- Os(0001) on an Al-terminated Ta2AlC(0001) substrate: ML-r2SCAN+rVV10 spacing 2.16 Å
- Zr(0001) on MoC(10−10) (tungsten carbide structure): ML-r2SCAN+rVV10 spacing 1.68 Å
- Rh(001) on a Na2O(110) substrate: ML-r2SCAN+rVV10 spacing 2.26 Å
- Ca(111) on a ZnF2(100) substrate: ML-r2SCAN+rVV10 spacing 1.05 Å